formula, space group, theory, result
SnTa2O6, P2/c, ML-DFT (r2SCAN), electronic contribution to the dielectric constant from r2SCAN 5.36
Ba4Zr7Ge7O32, I-43m, ML-PBE0, ε_∞ 3.56
PbSb2(BF4)2F6, R3, ML-DFT (r2SCAN), electronic contribution to the dielectric constant from r2SCAN 2.43
Al2Fe, P43212, ML-r2SCANh, ε_∞ 26.6
ZnAl2Se2S2, P1, ML-DFT (r2SCAN), ε_∞ 5.18
Ca2CoSbO6, P21/m, "ML-HSE06, on the structure from r2SCAN", ε_∞ (HSE06) 4.62
RuTeSe, Pmn21, ML-DFT (r2SCAN), electronic contribution to the dielectric constant from r2SCAN 17.2
Be13C5N2, Pnnm, ML-DFT (r2SCAN), electronic contribution to the dielectric constant from r2SCAN 6.47
Sr3CdO4, I-43m, "ML-HSE06, on the structure from r2SCANh", ε_∞ (HSE06) 3.69
Ti2Sn2RuSe4S3, Pm, ML-r2SCAN+U+rVV10 and PBEsol+U, ε_∞ 17.5
Y3Ga3Al2O12 garnet, -, ML-DFT-PBEsol, ε_∞ 3.95
LiCaFeN2, C2/m, ML-DFT (r2SCAN), ε_∞ 7.46
AcZrTaO6, P312, ML-PBE0, ε_∞ 3.70
Rh2SCl2O, P-1, ML-hybrid DFT (HSE06), ε_∞ 7.16
Mg19TiSb14Ir, F-43m, ML-DFT (r2SCAN), ε_∞ 11.9
CaAlRhO4, Pnma, ML-hybrid DFT (HSE06), ε_∞ 4.48